# Values estimated by a neural network for real and hypothetical materials

ThRu₂O₆ (space group #60) | ML-DFT-r2SCAN | saturation magnetization: 0.000 T
Sr₂CaErBH₁₂ (space group #2) | ML-r2SCAN shifted to the HSE06 gap | RI at 589 nm: 2.00